Surrogate-model predictions

Formula, Method, Remark, Work of separation [J/m²]
Fd-3m MgCu2(100) on I-42d SiO2(100), estimated r²SCAN+rVV10, this method failed a lab check: work of separation, 2.2
CsCl-type TmTl(110)/cubic LuRh2(111) interface, estimated r²SCAN+rVV10, -, 3.32
η′-Cu6Sn5(110)/rhombohedral Ni3Se2(10-11) interface, estimated r²SCAN+rVV10, -, 1.19
hcp Tl(0001)/rhombohedral AlF3(0001) interface, estimated r²SCAN+rVV10, this method failed a lab check: work of separation, 0.33
tetragonal TiAl(110)/cubic ThN(100) interface, estimated r²SCAN+rVV10, -, 1.91
orthorhombic VB(010)/tetragonal Ti5Si4(101) interface, estimated r²SCAN+rVV10, -, 4.82
orthorhombic BaNb2O6(001)/orthorhombic CuSbS2(001) interface, estimated r²SCAN+rVV10, -, 0.88
cubic SrMg(110)/tetragonal LaOF(100) interface, estimated r²SCAN+rVV10, this method failed a lab check: work of separation, 1.21
P-3m1 SrMg2N2(10-11) on F-43m BeSe(100), estimated r²SCAN+rVV10, -, 1.88
P-6m2 WN(0001) on F-43m CdSe(110), estimated r²SCAN+rVV10, this method failed a lab check: work of separation, 2.14
Cmcm La3TaO7(110) on P63/mmc InSe(0001), estimated r²SCAN+rVV10, -, 0.33
P4/mmm PdHg(110) on Fm-3m Ca(100), estimated r²SCAN+rVV10, -, 1.91
cubic Ca(100)/zircon-type ZrSiO4(110) interface, estimated r²SCAN+rVV10, this method failed a lab check: work of separation, 1.18
KCl(110)–Au(001) interface, estimated r²SCAN+rVV10, this method failed a lab check: a work of adhesion's change between two substrates, 0.47
Ca(001) on KCl(001) (rock salt structure), estimated r²SCAN+rVV10, this method failed a lab check: a work of adhesion's change between two substrates, 0.22
hexagonal La(0001)/hexagonal Hf2S(10-12) interface, estimated r²SCAN+rVV10, -, 2.46
OsO2(101)–Ce(111) interface, estimated r²SCAN+rVV10, "this method has passed no lab check, and failed one on pairs that react", 4.9
cubic SiC2N4(111)/paraelectric BaAl2O4(0001) interface, estimated r²SCAN+rVV10, -, 1.54
bcc V(110)/tetragonal TiAlN2(001) [rock salt (100)] interface, estimated r²SCAN+rVV10, -, 4.05
corundum-type Ga2O3(11−20)–Co(0001) interface, estimated r²SCAN+rVV10, this method failed a lab check: a work of adhesion's change between two substrates, 1.63
F-43m TiNiSn(110) on Pm-3m KMgH3(110), estimated r²SCAN+rVV10, -, 1.76
tetragonal Ta5Ge3(101)/hexagonal Pt2Ge(11-21) interface, estimated r²SCAN+rVV10, -, 3.57
cubic HfN(100)/tetragonal SnF4(001) interface, estimated r²SCAN+rVV10, this method failed a lab check: work of separation, 2.33
rutile RuO2(100)/cubic PmPo(100) interface, estimated r²SCAN+rVV10, -, 2.66